Surrogate-model predictions

Task: estimate the ML-r2SCAN+rVV10 result for a Hf<sub>3</sub>Si<sub>2</sub>(100)/Cu<sub>3</sub>Au(110) stack.
Answer: work of separation W<sub>sep</sub> 3.54 J/m2

Q: What does ML-r2SCAN+rVV10 give for a CuAl<sub>2</sub>(211)/RuAl<sub>2</sub>(111) stack (remark: this method failed a lab check: work of separation)?
A: The work of separation W<sub>sep</sub> is 2.65 J/m2.

Task: estimate the ML-r2SCAN+rVV10 result for I-4 Ni3P(110) on Pnnm OsP2(101) (remark: this method failed a lab check: work of separation).
Answer: work of separation W<sub>sep</sub> 2.56 J/m2

Q: What does ML-r2SCAN+rVV10 give for a V(111)/VIr<sub>3</sub>(100) stack?
A: The work of separation W<sub>sep</sub> is 5.75 J/m2.

Task: estimate the ML-r2SCAN+rVV10 result for a MnTe(0001)/PtS<sub>2</sub>(0001) stack.
Answer: work of separation W<sub>sep</sub> 0.24 J/m2

Q: What does ML-r2SCAN+rVV10 give for P-3m1 PdTe2(0001) on F-43m BAs(111)A (remark: this method failed a lab check: work of separation)?
A: The work of separation W<sub>sep</sub> is 0.46 J/m2.

Q: What does ML-r2SCAN+rVV10 give for a ScGe<sub>2</sub>(010)/AlB<sub>2</sub>(10-11) stack?
A: The work of separation W<sub>sep</sub> is 2.22 J/m2.

Task: estimate the ML-r2SCAN+rVV10 result for Im-3m Ta(100) on P4/mmm CoPt(001).
Answer: work of separation W<sub>sep</sub> 4.73 J/m2

Task: estimate the ML-r2SCAN+rVV10 result for Sr(001) on C-ended Ti3AlC(001) (antiperovskite structure) (remark: this method has passed no lab check, and failed one on pairs that react).
Answer: work of separation W<sub>sep</sub> 1.44 J/m2

Q: What does ML-r2SCAN+rVV10 give for a LiAlSi(110)/BaMg<sub>2</sub>Sb<sub>2</sub>(0001) stack?
A: The work of separation W<sub>sep</sub> is 0.91 J/m2.

Q: What does ML-r2SCAN+rVV10 give for a film of hexagonal Ru(10-10) on rhombohedral RbLaS2(10-11) (remark: this method failed a lab check: work of separation)?
A: The work of separation W<sub>sep</sub> is 1.6 J/m2.

Task: estimate the ML-r2SCAN+rVV10 result for a PdCoO<sub>2</sub>(01-12)/ZnGeAs<sub>2</sub>(101) stack (remark: this method failed a lab check: work of separation).
Answer: work of separation W<sub>sep</sub> 0.79 J/m2

Task: estimate the ML-r2SCAN+rVV10 result for a CaSe(100)/RuGe(100) stack.
Answer: work of separation W<sub>sep</sub> 1.05 J/m2

Task: estimate the ML-r2SCAN+rVV10 result for P63/mmc Mg(0001) on P-4m2 InGaP2(100) [zincblende (110)] (remark: this method failed a lab check: work of separation).
Answer: work of separation W<sub>sep</sub> 1.15 J/m2

Q: What does ML-r2SCAN+rVV10 give for Cmcm ZrSi(001) on Fd-3m NdPt2(100)?
A: The work of separation W<sub>sep</sub> is 3.13 J/m2.

Q: What does ML-r2SCAN+rVV10 give for a hexagonal La(0001)/SrCaSi(101) stack (remark: this method failed a lab check: work of separation)?
A: The work of separation W<sub>sep</sub> is 1.44 J/m2.

Task: estimate the ML-r2SCAN+rVV10 result for P63/mmc Ti(0001) on I-42d CuInTe2(110) (remark: this method failed a lab check: work of separation).
Answer: work of separation W<sub>sep</sub> 2.3 J/m2

Task: estimate the ML-r2SCAN+rVV10 result for P-6m2 WC(11-20) on P3121 AlAsO4(01-12) (remark: this method failed a lab check: work of separation).
Answer: work of separation W<sub>sep</sub> 2.27 J/m2

Task: estimate the ML-r2SCAN+rVV10 result for a V<sub>3</sub>B<sub>4</sub>(001)/Bi<sub>4</sub>Se<sub>3</sub>(0001) stack.
Answer: work of separation W<sub>sep</sub> 2.28 J/m2

Task: estimate the ML-r2SCAN+rVV10 result for an Ir(110)/SrCuAs(11-20) stack (remark: this method failed a lab check: work of separation).
Answer: work of separation W<sub>sep</sub> 3 J/m2

Task: estimate the ML-r2SCAN+rVV10 result for a Mg<sub>2</sub>Si(110)/BiTaO<sub>4</sub>(010) stack.
Answer: work of separation W<sub>sep</sub> 0.86 J/m2

Q: What does ML-r2SCAN+rVV10 give for a TaP(103)/V(110) stack?
A: The work of separation W<sub>sep</sub> is 4.54 J/m2.

Task: estimate the ML-r2SCAN+rVV10 result for a Mo<sub>5</sub>Si<sub>3</sub>(100)/NiSi(001) stack.
Answer: work of separation W<sub>sep</sub> 4.19 J/m2

Q: What does ML-r2SCAN+rVV10 give for a MoSi<sub>2</sub>(110)/Sm<sub>2</sub>O<sub>2</sub>Te(101) stack (remark: this method failed a lab check: work of separation)?
A: The work of separation W<sub>sep</sub> is 1.17 J/m2.